Estimates, from a fitted model

ML-estimated elastic constant C12 [GPa]
Rh0.1Re0.9 260
FeSb 56
V0.94Zr0.06Si2 58
La3Re7 127
ZnSe0.97O0.03 (F-43m) 54
Sc0.098Cr1.862Se3 32.4
Hf8CoIn3 84
Ag4I2S 28.9
Fe0.2Mn0.8 83
Ni3Pt2 173
LaGe6 41.5
ZrCu2Te2S2 29.6
Fe0.36Ni0.64 143
CuHf2O8Tb2 119
La4Mg4Ge5 36.0
TiAlFe (Im-3m, no. 229) 84